{"formula": "Co76Si15P9 glass", "xc": "ML-r²SCAN", "remark": "a learned potential made the glass", "formation energy [eV/atom]": -0.12}
{"formula": "Ti0.48Si0.44Y0.08O1.261N0.466 glass", "xc": "ML-r²SCAN", "remark": "a learned potential made the glass", "formation energy [eV/atom]": -2.47}
{"formula": "Sn5O4Se", "sg": "I4/m", "case": "(001) surface plane", "xc": "ML-r²SCAN+rVV10", "ionization potential [eV]": 4.72}
{"formula": "Fe2Mo3WO15", "sg": "P2", "xc": "ML-r²SCAN", "hole mass [m_e]": 10.1}
{"formula": "Ti2RuPd", "sg": "P4/mmm", "xc": "ML-r²SCAN", "bulk modulus [GPa]": 193}
{"formula": "cubic LiBr(100) grown on cubic Mg2Si(111)", "xc": "ML-r²SCAN+rVV10", "remark": "this method failed a lab check", "work of separation [J/m²]": 0.41}
{"formula": "Ca2GeSeS2", "sg": "Imm2", "xc": "ML-r²SCAN", "hole mass [m_e]": 0.281}
{"formula": "SrCa2", "sg": "P4/nmm", "xc": "ML-PBEsol + spin-orbit coupling", "resistivity at 300 K [μΩ cm]": 16.9}
{"formula": "CsAg2I3", "sg": "P-4m2", "xc": "ML-r²SCAN+rVV10, without spin-orbit coupling, averaged at 300 K, over all directions", "mean hole mass [mₑ]": 1.13}
{"formula": "InTiSbO6", "sg": "P42nm", "xc": "ML-r²SCAN", "mean electron effective mass [electron masses]": 1.18}
{"formula": "amorphous Si16Ge3Te35Se46", "xc": "ML-HSE", "remark": "a learned potential made the glass", "estimated gap without tail states [eV]": 1.87}
{"formula": "RbCu2Cd2", "sg": "I4/mmm", "case": "(101) surface plane", "xc": "ML-r²SCAN+rVV10", "work function [eV]": 2.30}
{"formula": "Na2ZrAs2", "sg": "Ibam", "case": "(100) surface", "xc": "ML-r²SCAN", "surface energy [J/m²]": 0.34}
{"formula": "Y2TiO5", "sg": "C2/c", "case": "(111) surface plane, from the bulk band edges", "xc": "ML-r²SCAN", "ionization potential [eV]": 6.43}
{"formula": "V5CoSi2", "sg": "Fmmm", "case": "(115) surface plane", "xc": "ML-r²SCAN", "work function [eV]": 4.31}
{"formula": "Cu2MgSiTe3S", "sg": "Cm", "xc": "ML-r²SCAN+rVV10", "remark": "without LO-TO splitting", "highest zone-center phonon frequency [cm⁻¹]": 433}